Surrogate-model predictions

Crystal	Functional	Remark	Work of separation [J/m²]
YAg (110) with a V<sub>3</sub>Sb (110) overlayer	ML-estimated r²SCAN+rVV10	-	3.3
ZnSe (110) with a ThP (100) overlayer	ML-estimated r²SCAN+rVV10	this method failed a lab check: work of separation	0.7
P-43m Cu3TaTe4(110) on F-43m InAs(110)	ML-estimated r²SCAN+rVV10	-	0.6
K<sub>2</sub>SO<sub>4</sub> (001) with a Ho (0001) overlayer	ML-estimated r²SCAN+rVV10	this method failed a lab check: work of separation	0.5
Pm-3m TbMg(111) on Fm-3m SrSe(100)	ML-estimated r²SCAN+rVV10	this method failed a lab check: work of separation	0.9
P6422 TaSi2(10-10) on Pa-3 PdSb2(110)	ML-estimated r²SCAN+rVV10	-	2.6
film of TiN (001) on GaPO<sub>4</sub> (01−12)	ML-estimated r²SCAN+rVV10	this method failed a lab check: a work of adhesion's change between two substrates	0.8
Pm-3m MgAg(111) on P63/mmc Ru(0001)	ML-estimated r²SCAN+rVV10	-	2.9
ZnTe (110) with an Yb<sub>3</sub>Si<sub>5</sub> (10-11) overlayer	ML-estimated r²SCAN+rVV10	this method failed a lab check: work of separation	1
Fm-3m Al(100) on Im-3m Fe(111)	ML-estimated r²SCAN+rVV10	-	4.1
Ti<sub>2</sub>O (10-10) with a HfH<sub>2</sub> (101) overlayer	ML-estimated r²SCAN+rVV10	-	3.6
Mg<sub>2</sub>Sn (111) with a GaAs (111)B overlayer	ML-estimated r²SCAN+rVV10	-	1.3
Pt<sub>2</sub>Ge<sub>3</sub> (001) with a HfH<sub>2</sub> (101) overlayer	ML-estimated r²SCAN+rVV10	-	2.4
R-3m Ca2PI(0001) on I-42d AgAlTe2(101)	ML-estimated r²SCAN+rVV10	-	0.2
hexagonal C (0001) with a FeNi<sub>3</sub> (110) overlayer	ML-estimated r²SCAN+rVV10	-	0.9
WSi<sub>2</sub> (110) with a NiSb (10-10) overlayer	ML-estimated r²SCAN+rVV10	-	1.7
Pd<sub>3</sub>S (001) with a Ni<sub>2</sub>In<sub>3</sub> (0001) overlayer	ML-estimated r²SCAN+rVV10	-	3
WC (11-20) with a ZrPtGe (001) overlayer	ML-estimated r²SCAN+rVV10	-	3.6
film of Cd (0001) on AlN (10−10)	ML-estimated r²SCAN+rVV10	this method failed its lab check	1.2
P6/mmm YB2(10-10) on R-3m KBiS2(11-20)	ML-estimated r²SCAN+rVV10	this method failed a lab check: work of separation	1.6
Nb<sub>3</sub>Te (111) with a Zr<sub>2</sub>Se (010) overlayer	ML-estimated r²SCAN+rVV10	-	3.2
PtS<sub>2</sub> (0001) with a Co<sub>2</sub>Al<sub>9</sub> (101) overlayer	ML-estimated r²SCAN+rVV10	this method failed a lab check: work of separation	1.5
TaO<sub>2</sub> (100) with an YCu<sub>5</sub> (11-21) overlayer	ML-estimated r²SCAN+rVV10	-	1.6
AgLaOS (001) with a La<sub>2</sub>O<sub>2</sub>S (01-11) overlayer	ML-estimated r²SCAN+rVV10	-	1.1
P42/mnm IrO2(110) on F-43m ScNiSb(100)	ML-estimated r²SCAN+rVV10	this method failed a lab check: work of separation	3
BaNiF<sub>6</sub> (11-20) with a ScAlN<sub>2</sub> (100) [wurtzite (11-20)] overlayer	ML-estimated r²SCAN+rVV10	-	2.7
Pm-3m FeNi3(111) on I4/mmm Sr4As2O(101)	ML-estimated r²SCAN+rVV10	this method failed a lab check: work of separation	1.6
Pm-3m Ni3Ge(100) on Cmcm CaTi2O4(001)	ML-estimated r²SCAN+rVV10	-	2.6
Fm-3m Pt(110) on P42/mnm Bi2MgO6(110)	ML-estimated r²SCAN+rVV10	this method failed a lab check: work of separation	2.5
C2/m Nb2Se(001) on Cmcm SrSn(010)	ML-estimated r²SCAN+rVV10	-	0.9
Fm-3m Co(110) on Pm-3m LaSn3(110)	ML-estimated r²SCAN+rVV10	-	3.1
MgGeAs<sub>2</sub> (100) with a HoAs (100) overlayer	ML-estimated r²SCAN+rVV10	this method failed a lab check: work of separation	1